Estimated by a model fitted to DFT

## α-Al2O3, diffusing Ni interstitials [+1]
surrogate r2SCAN results
migration barrier: 2.09 eV

## SiGe, diffusing Ni interstitials [0], ordered zinc-blende
surrogate r2SCAN results
kinetic barrier to long-range diffusion: 0.42 eV

## ZrO2 (space group P42/nmc), migration of interstitial He, tetragonal, charge 0
ML-predicted r2SCAN results
migration barrier: 1.23 eV

## AlAs (space group F-43m), germanium migration by the interstitial mechanism, zinc-blende, charge +1
estimated r2SCAN results
activation energy for migration: 1.01 eV

## Si2N2O (space group Cmc21), W(i) in charge state 0, orthorhombic
ML-estimated HSE06 results
migration barrier: 1.11 eV

## La2O3 (space group P-3m1), vanadium migration by the interstitial mechanism, hexagonal, charge +3
ML-estimated DFT (r2SCAN) results
migration barrier: 1.62 eV

## TiO2, interstitial Re atoms, q = +2, anatase
surrogate r2SCAN results
rate-limiting migration barrier: 1.67 eV

## diamond, Zr_C–V_C pair, q = +2
estimated HSE06 results
activation energy for migration: 9.65 eV

## rhombohedral LaAlO3, mobile interstitial N in the +3 charge state
ML-estimated r2SCAN results
migration enthalpy: 0.92 eV

## Mo (space group Im-3m), In_Mo-V_Mo pair, bcc
ML-r2SCAN results
kinetic barrier to long-range diffusion: 1.66 eV

## CaF2 (space group Fm-3m), interstitial Bi atoms [+5], fluorite-type
estimated r2SCAN results
migration barrier: 3.02 eV

## Cu2O (space group Pn-3m), +2 state of Zr on interstitial sites, cuprite
estimated r2SCAN results
migration barrier: 0.67 eV

## orthorhombic NiSi, Sn_Si bound to a nearest-neighbour Si vacancy
ML-estimated r2SCAN results
migration enthalpy: 1.85 eV

## Ge, P_i, q = -1, diamond-cubic
ML-r2SCAN results
migration barrier: 0.6 eV

## SnO, Pt_i, q = 0, tetragonal
estimated r2SCAN results
migration barrier: 0.93 eV

## CoSi2 (space group Fm-3m), As hopping via vacancies, fluorite-type, on Co's site, paired with a vacancy of Co
ML-estimated r2SCAN results
migration enthalpy: 2.84 eV

## CdTe, S on interstitial sites [+2], zinc-blende
ML-r2SCAN results
migration energy: 0.89 eV

## 4H-SiC, diffusing Cu interstitials in charge state 0
ML-HSE06 results
long-range migration barrier: 1.33 eV

## GaP (space group F-43m), strontium migration by the vacancy mechanism, zinc-blende, on Ga's site, paired with a vacancy of Ga, charge -4
ML-predicted HSE06 results
migration enthalpy: 2.43 eV

## SnO2 (space group P42/mnm), interstitial Ta atoms in charge state +4, rutile
ML-estimated r2SCAN results
migration barrier: 1.24 eV

## ZnSe, vacancy-assisted C on Se sites (with V_Se) [0], zinc-blende
ML-r2SCAN results
hopping barrier for long-range diffusion: 1.99 eV

## GeO2 (space group P42/mnm), As interstitial in charge state +3, rutile
ML-estimated r2SCAN results
activation energy for migration: 1.81 eV

## BeO (space group P63mc), C migration by the vacancy mechanism, wurtzite, on O's site, paired with a vacancy of O, charge 0
ML-estimated r2SCAN results
activation energy for migration: 3.24 eV

## ZnTe (space group F-43m), migration of interstitial Fe, zinc-blende, charge +2
ML-r2SCAN results
long-range migration barrier: 0.64 eV